{"formula": "a-GeAsSe (atomic ratio Ge:As:Se = 10:40:50)", "xc": "ML-r²SCAN+D3", "remark": "a learned potential made the glass", "formation energy [eV/atom]": 0.0}
{"formula": "amorphous As75Sc18Y7 oxide", "xc": "ML-r2SCAN", "remark": "a learned potential made the glass", "formation energy [eV/atom]": -2.3}
{"formula": "a-P-Sr-La-O-N (cation ratio P:Sr:La = 64:23:13, N/(N+O) = 0.17)", "xc": "ML-r2SCAN", "remark": "a learned potential made the glass", "formation energy [eV/atom]": -2.6}
{"formula": "a-As–Sb–Se (27 at.% As, 34 at.% Sb and 39 at.% Se)", "xc": "ML-r²SCAN+D3", "remark": "a learned potential made the glass", "formation energy [eV/atom]": -0.1}
{"formula": "a-SiTaLaOx (Si:Ta:La = 71:25:4)", "xc": "ML-r2SCAN", "remark": "a learned potential made the glass", "formation energy [eV/atom]": -3.0}
{"formula": "a-Si–Se–S (24 at.% Si, 54 at.% Se and 22 at.% S)", "xc": "ML-r²SCAN+D3", "remark": "a learned potential made the glass", "formation energy [eV/atom]": -0.3}
{"formula": "amorphous Sb84Y16 oxynitride with 9% N", "xc": "ML-r2SCAN", "remark": "a learned potential made the glass", "formation energy [eV/atom]": -1.8}
{"formula": "a-Si-Ta-La-O-N (cation ratio Si:Ta:La = 67:20:13, N/(N+O) = 0.17)", "xc": "ML-r2SCAN", "remark": "a learned potential made the glass", "formation energy [eV/atom]": -2.7}
{"formula": "a-Ge–Si–As–Te (15 at.% Ge, 15 at.% Si, 36 at.% As and 34 at.% Te)", "xc": "ML-r²SCAN+D3", "remark": "a learned potential made the glass", "formation energy [eV/atom]": 0.1}
{"formula": "a-Ga–Ge–Si–As–Se (54 at.% Ga, 6 at.% Ge, 20 at.% Si, 11 at.% As and 9 at.% Se)", "xc": "ML-r²SCAN+D3", "remark": "a learned potential made the glass", "formation energy [eV/atom]": -0.4}
{"formula": "a-As–S (11 at.% As and 89 at.% S)", "xc": "ML-r²SCAN+D3", "remark": "a learned potential made the glass", "formation energy [eV/atom]": 0.0}
{"formula": "amorphous As25Si16Te48S11", "xc": "ML-r²SCAN+D3", "remark": "a learned potential made the glass", "formation energy [eV/atom]": 0.0}
{"formula": "a-SiAlLaOx (Si:Al:La = 60:21:19)", "xc": "ML-r2SCAN", "remark": "a learned potential made the glass", "formation energy [eV/atom]": -3.1}
{"formula": "a-SrSiOx (Sr:Si = 65:35)", "xc": "ML-r2SCAN", "remark": "a learned potential made the glass", "formation energy [eV/atom]": -3.2}
{"formula": "a-Ge–As–Te (47 at.% Ge, 11 at.% As and 42 at.% Te)", "xc": "ML-r²SCAN+D3", "remark": "a learned potential made the glass", "formation energy [eV/atom]": 0.1}
{"formula": "a-Si–Sb–Te–Se (13 at.% Si, 19 at.% Sb, 14 at.% Te and 54 at.% Se)", "xc": "ML-r²SCAN+D3", "remark": "a learned potential made the glass", "formation energy [eV/atom]": -0.2}